Machine-learning estimates, not calculations

{"formula": "rhombohedral AgScO2 (01-12) covered by B1 NaI (110)", "xc": "surrogate r2SCAN+rVV10", "W_sep [J m⁻²]": 0.38}
{"formula": "P4/mmm TiAl(101) on Fmmm Cs2P3(001)", "xc": "surrogate r2SCAN+rVV10", "remark": "this method failed a lab check: work of separation", "W_sep [J m⁻²]": 0.42}
{"formula": "triclinic HfZrO4 (001) [baddeleyite (001)] covered by body-centered cubic Ra (110)", "xc": "surrogate r2SCAN+rVV10", "remark": "this method failed a lab check: work of separation", "W_sep [J m⁻²]": 0.92}
{"formula": "orthorhombic ScSi (001) covered by trigonal Sb2Te (0001)", "xc": "surrogate r2SCAN+rVV10", "W_sep [J m⁻²]": 0.94}
{"formula": "I4/mmm Ba2ZnN2(101) on R-3m KLaTe2(0001)", "xc": "surrogate r2SCAN+rVV10", "W_sep [J m⁻²]": 0.74}
{"formula": "Pbam Ru5Si3(100) on I4/m Ti4O5(100)", "xc": "surrogate r2SCAN+rVV10", "W_sep [J m⁻²]": 3.58}
{"formula": "Na(110) on Al2O3(100) (β-gallia structure)", "xc": "surrogate r2SCAN+rVV10", "remark": "this method failed a lab check: a work of adhesion's change between two substrates", "W_sep [J m⁻²]": 0.42}
{"formula": "rhombohedral BaSnF6 (01-12) covered by pyrochlore Bi2Ru2O7 (110)", "xc": "surrogate r2SCAN+rVV10", "remark": "this method failed a lab check: work of separation", "W_sep [J m⁻²]": 0.96}